| Crystal | Space group | Theory | Remark | Result |
|---|---|---|---|---|
| (40-3)-oriented Hf$_{3}$Ga$_{4}$ surface | C2/m | an ML model of the study of adsorption in HSE06+D4 (starting from r2SCAN+rVV10's structures) | - | ΔE$_{ads}$ of H (HSE06-D4) -0.91 eV |
| Sr4Ca2Lu6S5O10 | P2 | ML-r2SCAN | - | bulk modulus B 95 GPa |
| SiGe (18.75% Ge)/SiGe (46.875% Ge) heterojunction on a (110) Si$_{0.875}$Sn$_{0.125}$ substrate | - | ML-HSE06 + SOC | this method failed a lab check | valence band offset E$_{v}$(Si$_{0.8125}$Ge$_{0.1875}$) − E$_{v}$(Si$_{0.53125}$Ge$_{0.46875}$) -0.15 eV |
| (110)-oriented Be$_{2}$Fe$_{3}$Cu$_{4}$B$_{6}$Rh surface | P4$_{2}$mc | ML-r2SCAN | - | surface energy σ 1.92 J/m^2 |